| crystal | space group | system | functional | remark | result |
|---|---|---|---|---|---|
| orthorhombic Ra4Hf2Se6SO | Immm, no. 71 | - | ML-r2SCAN and r2SCAN+rVV10 | - | ionic contribution to the dielectric constant 22 |
| tetragonal Zn2LaAgF8 | I4/mmm, no. 139 | - | ML-r2SCAN shifted to the HSE06 gap | - | refractive index n (λ = 589 nm) 1.6 |
| LaGaO3 | Pnma | V on La's site, in the growth that favours it most | ML-r2SCAN with HSE06 band edges | further charges may be stable | formation energy (charge +1, Fermi level at VBM) -0.4 eV |
| Ge2Sb2Te5(0001) on a NaH(100) substrate | - | - | ML-r2SCAN+rVV10 with HSE06 band edges | - | conduction-band offset (Ge2Sb2Te5 minus NaH) -3.8 eV |